Surrogate-model predictions

Task: estimate the ML-HSE06 result for a F–C defect pair (F_Si–Cᵢ) in zinc blende Si₀.₅Ge₀.₅ (F4̄3m) (an ordered alloy).
Answer: E_b (Fermi energy at the conduction band edge, positive if bound) 2.36 eV

Q: What does ML-HSE06 give for a C–In defect pair (C_O–In_Zn) in zinc oxide ZnO?
A: The E_b (Fermi energy at the conduction band edge, positive if bound) is 0.97 eV.

Task: estimate the ML-predicted HSE06 result for a C–Ca defect pair (C_Si–Ca_Si) in quartz (SiO₂) (P3₂21).
Answer: E_b (Fermi energy at the conduction band edge, positive if bound) 0.8 eV

Q: What does ML-HSE06 give for a Ga–W defect pair (Ga_Al–W_Al) in alpha-Al₂O₃?
A: The E_b (Ga_Al× + W_Al••• → (Ga_Al–W_Al)•••, positive if bound) is -0.04 eV.

Q: What does ML-estimated HSE06 give for a Co–S defect pair (Co_C–S_C) in 4H-SiC?
A: The E_b (Co_C× + S_C•• → (Co_C–S_C)••, positive if bound) is 0.22 eV.

Q: What does ML-HSE06 give for a vacancy–Fe defect pair (V_C–Feᵢ) in cubic diamond (C) (remark: shallow levels aren't counted)?
A: The (+/0) level's depth below the conduction band minimum is 3.7 eV.

Q: What does surrogate HSE06 give for a Mg–Zr defect pair (Mg_Si–Zr_Si) in sinoite (Si₂N₂O)?
A: The E_b (Mg_Si• + Zr_Si× → (Mg_Si–Zr_Si)•, positive if bound) is 0.55 eV.

Task: estimate the estimated HSE06 result for a Fe–Na defect pair (Feᵢ–Naᵢ) in polar orthorhombic HfO₂ (Pca2₁) (remark: shallow levels aren't counted).
Answer: (3+/2+) level relative to the valence band maximum 2.56 eV

Task: estimate the ML-HSE06 result for a Ti–K defect pair (Ti_Ga–Kᵢ) in gallium phosphide GaP (remark: shallow levels aren't counted).
Answer: (2+/+) level's depth below the conduction band minimum 1.62 eV

Q: What does ML-predicted HSE06 give for a Mg–P defect pair (Mg_Sn–P_O) in cassiterite (SnO₂)?
A: The E_b (Mg_Sn× + P_O••••• → (Mg_Sn–P_O)•••••, positive if bound) is 5.13 eV.

Q: What does ML-r2SCAN give for C hopping between interstitial positions in hexagonal La₂O₃ (q=0)?
A: The migration barrier is 1.52 eV.

Task: estimate the estimated HSE06 result for a C–N defect pair (C_O–Nᵢ) in beta-Ga₂O₃ (C2/m) (remark: shallow levels aren't counted).
Answer: (0/−) level's depth below the conduction band minimum 0.88 eV

Q: What does ML-HSE06 give for an As–Te defect pair (As_In–Te_P) in indium phosphide InP (remark: shallow levels aren't counted)?
A: The (3+/2+) level relative to the valence band maximum is 0.04 eV.

Q: What does surrogate r2SCAN give for O migration by the interstitial mechanism in GaSb (F-43m) (zinc-blende, charge -2)?
A: The migration barrier is 1.68 eV.

Task: estimate the ML-estimated HSE06 result for a Ba–Zr defect pair (Ba_Hf–Zr_Hf) in HfSiO₄ (I4₁/amd).
Answer: E_b (Ba_Hf•• + Zr_Hf× → (Ba_Hf–Zr_Hf)••, positive if bound) -0.08 eV

Q: What does ML-predicted HSE06 give for a Be–vacancy defect pair (Be_Si–V_N) in β-Si₃N₄ (P6₃/m)?
A: The E_b (Fermi energy at the valence band edge, positive if bound) is 2.63 eV.

Q: What does surrogate HSE06 give for a Br–Si defect pair (Br_N–Si_B) in h-BN (P6₃/mmc)?
A: The E_b (Br_N× + Si_B× → (Br_N–Si_B)×, positive if bound) is 1.69 eV.

Task: estimate the ML-HSE06 result for Fe on Zr's site next to Mg on Zr's site in monoclinic ZrO2 (P21/c) (remark: shallow levels aren't counted).
Answer: (0/−) level relative to the valence band maximum 1.22 eV

Q: What does ML-predicted HSE06 give for Pd on Si's site next to interstitial Na in diamond cubic Si (Fd-3m)?
A: The E_b (Pd_Si× + Naᵢ• → (Pd_Si–Naᵢ)•, positive if bound) is 0.24 eV.

Q: What does estimated HSE06 give for a Mg–Cr defect pair (Mg_Ge–Crᵢ) in Ge?
A: The E_b (Mg_Ge′′ + Crᵢ•• → (Mg_Ge–Crᵢ)×, positive if bound) is 1.54 eV.

Q: What does ML-estimated HSE06 give for a Se–O defect pair (Se_S–Oᵢ) in molybdenite (MoS₂) (P6₃/mmc)?
A: The E_b (Fermi energy at mid-gap, positive if bound) is -0.07 eV.

Task: estimate the ML-predicted HSE06 result for a Ca–Ta defect pair (Ca_Zn–Ta_Zn) in indium gallium zinc oxide InGaZnO₄ (P2/m) (an ordered alloy).
Answer: E_b (Ca_Zn× + Ta_Zn•• → (Ca_Zn–Ta_Zn)••, positive if bound) 0.16 eV

Q: What does surrogate HSE06 give for Te hopping between interstitial positions in ordered ferroelectric Hf₀.₅Zr₀.₅O₂ (q=0)?
A: The migration barrier is 1.05 eV.

Q: What does estimated HSE06 give for Hf on Be's site next to a vacancy of O in wurtzite BeO (P63mc) (remark: shallow levels aren't counted)?
A: The (3−/4−) level relative to the valence band maximum is 9.46 eV.

Q: What does ML-r2SCAN give for As hopping between interstitial positions in fluorite-type CaF₂ (q=+5)?
A: The migration barrier is 2.53 eV.

Task: estimate the estimated HSE06 result for a Ta–Ni defect pair (Ta_W–Niᵢ) in tungstenite (WS₂) (P6₃/mmc).
Answer: E_b (Ta_W′ + Niᵢ× → (Ta_W–Niᵢ)′, positive if bound) 0.09 eV

Q: What does ML-HSE06 give for Ni hopping between interstitial positions in zinc blende ZnS (q=+2)?
A: The migration barrier is 0.65 eV.

Task: estimate the surrogate HSE06 result for a Br–O defect pair (Br_N–O_N) in aluminum nitride AlN.
Answer: E_b (Br_N× + O_N• → (Br_N–O_N)•, positive if bound) 0.55 eV

Q: What does ML-HSE06 give for Br on Te's site next to Si on Cd's site in zinc-blende CdTe (F-43m) (remark: shallow levels aren't counted)?
A: The (3+/+) level relative to the valence band maximum is 0.71 eV.

Task: estimate the surrogate HSE06 result for a Si–N defect pair (Si_Ga–Nᵢ) in gallium arsenide GaAs (remark: shallow levels aren't counted).
Answer: (+/0) level relative to the valence band maximum 0.14 eV

Task: estimate the ML-estimated HSE06 result for As hopping between interstitial positions in rhombohedral LaAlO₃ (q=+3).
Answer: migration barrier 1.99 eV

Q: What does surrogate HSE06 give for a C–Li defect pair (C_Ga–Liᵢ) in gallium nitride GaN?
A: The E_b (neutral defects, positive if bound) is 0.95 eV.